These calculated values have been blurred a little, so none is exact

[approximate HSE06] diamond (C), complex of Mg occupying one C site and interstitial C at nearest-neighbour separation: thermodynamic -1/-2 level above the valence band = 4.33 eV
[approximate HSE06] monoclinic HfO2 [P21/c], In substituting for Hf immediately neighbouring an extra Cu atom between lattice sites: fixed-charge binding energy (q = +1) = 0.96 eV
[approximate HSE06] monoclinic ZrO2, nearest-neighbor pair of Sr replacing a Zr atom and Nb in place of one Zr atom: (-2/-3) level measured from the valence band maximum = 4.84 eV
[approximate HSE06] beta-Ga2O3, Zr-on-Ga substitution as a nearest neighbour of Si on the Ga sublattice: neutral binding energy = -0.31 eV